Output of a DFT surrogate for known or invented materials (not simulated directly):

We ran ML-r2SCAN+rVV10 on Sc2TeSe2 in R3m and found that its highest phonon frequency is 306 cm-1. We ran ML-r2SCAN+rVV10 on monoclinic Sr3TiMn3Cu4Te10 in Cc, No. 9 and found that its highest phonon frequency is 255 cm-1. When Cs2GeFe(CN)6 in Fm-3m is calculated with ML-r²SCAN, the highest phonon frequency is 2215 cm-1. We ran ML-r2SCAN+rVV10 on monoclinic TlRhO2 in C2/c, No. 15 and found that its highest phonon frequency is 652 cm-1. We ran ML-r²SCAN on monoclinic Ba2Sc(BO3)2Cl in P21/m, No. 11 and found that its highest phonon frequency is 1413 cm-1. When trigonal PbMg2F6 in P-31m, No. 162 is calculated with ML-r²SCAN, the highest phonon frequency is 557 cm-1. When tetragonal Ca4Au3As in I4/mmm, No. 139 is calculated with ML-r²SCAN, the highest phonon frequency is 213 cm-1. We ran ML-r²SCAN on orthorhombic Ni9IrPd9S25 in Cmmm, No. 65 and found that its highest phonon frequency is 410 cm-1.